Estimates, from a fitted model

Columns: ML-estimated thermionic work function [electronvolts]; ML-estimated bulk modulus [GPa]; ML-estimated melting point [K]; ML-estimated Young modulus [GPa]
La0.25Ca0.75B5.86 = 2.60, 165, 2666, 270
F = 6.54, 4.01, 78.0, 9
SrAg2Te2 = 4.60, 42.4, 1278, 39
tetragonal Ta3Si2 [P4/mbm, No. 127] = 4.47, 223, 2837, 320